Estimates, from a fitted model

# ML-estimated thermal conductivity [W/(m K)]; ML-estimated Debye temperature [K]; ML-estimated linear thermal expansion coefficient [10⁻⁶/K]; ML-estimated shear modulus μ [gigapascals]
HgLu2Se4: 1.30 169 7.9 21.3